Estimated by a model fitted to DFT

With ML-estimated r2SCAN+rVV10, we obtain for a film of orthorhombic NiGe(101) on tetragonal Mo3B2(100) a separation work of 3.94 J/m2.